Surrogate-model predictions

1. Fm-3m Pt(111) covered by Fd-3m Fe3O4(100): estimated r²SCAN+rVV10 work per unit area to separate the interface into two free surfaces 2.8 J m-2
2. F-43m InAs(110) covered by I4/mcm Ta5Si3(110): estimated r²SCAN+rVV10 (remark: this method failed a lab check: work of separation) work per unit area to separate the interface into two free surfaces 2.4 J m-2
3. Pm-3m TmAu(110) covered by Pm-3m MgPd(100): estimated r²SCAN+rVV10 work per unit area to separate the interface into two free surfaces 2.8 J m-2
4. Pmn2_1 Cu2MgSiSe4(010) covered by Pmmn Cu3Al(001): estimated r²SCAN+rVV10 (remark: this method failed a lab check: work of separation) work per unit area to separate the interface into two free surfaces 1 J m-2
5. I-42d CuAlSe2(110) covered by Cmcm La3TaO7(001): estimated r²SCAN+rVV10 work per unit area to separate the interface into two free surfaces 1.3 J m-2
6. Pnma SrZnO2(101) covered by P6_3/mmc Na3As(10-10): estimated r²SCAN+rVV10 work per unit area to separate the interface into two free surfaces 1 J m-2
7. Pnma NiGe(001) on P-6m2 ZrTe(10-11): estimated r²SCAN+rVV10 work per unit area to separate the interface into two free surfaces 2.3 J m-2
8. Fd-3m ZnGa2O4(110) covered by I4/mmm HfH2(112): estimated r²SCAN+rVV10 (remark: this method failed a lab check: work of separation) work per unit area to separate the interface into two free surfaces 2.3 J m-2
9. film of La(111) on corundum-structured Al2O3(11−20): estimated r²SCAN+rVV10 (remark: this method failed a lab check: a work of adhesion's change between two substrates) reversible work per unit area to separate the interface into two free surfaces 1.6 J m-2
10. I4_1/a SrWO4(112) covered by I4_1/a CaMoO4(112): estimated r²SCAN+rVV10 work per unit area to separate the interface into two free surfaces 1.4 J m-2
11. Pnma PdGe(011) covered by Pnma ZrGe(001): estimated r²SCAN+rVV10 work per unit area to separate the interface into two free surfaces 1.9 J m-2
12. P2_1/m TiS3(001) covered by 4H SiC(11-20): estimated r²SCAN+rVV10 work per unit area to separate the interface into two free surfaces 0.9 J m-2
13. Pmmn Cu3Sn(021) covered by Pnma FeB(001): estimated r²SCAN+rVV10 work per unit area to separate the interface into two free surfaces 2.5 J m-2
14. Pnma IrSi(011) on P63/m Nb3Te4(10-10): estimated r²SCAN+rVV10 work per unit area to separate the interface into two free surfaces 1.8 J m-2
15. I4/mmm Ba3In2O6(001) covered by P-42_1c Pd4Se(110): estimated r²SCAN+rVV10 (remark: this method failed a lab check: work of separation) work per unit area to separate the interface into two free surfaces 1.5 J m-2
16. R3c BaB2O4(11-20) on R-3m Ca2PI(0001): estimated r²SCAN+rVV10 work per unit area to separate the interface into two free surfaces 0.4 J m-2